Neural-network predictions for known or invented materials (not simulated directly):

At the ML-HSE level, barium gadolinium selenide (BaGd2Se4) (space group Pnma, orthorhombic) shows an estimated band gap of 2.18 eV. According to ML-HSE, ScLaBa2Si2Te6 (space group P2_1/m, monoclinic) has an estimated band gap of 0.93 eV.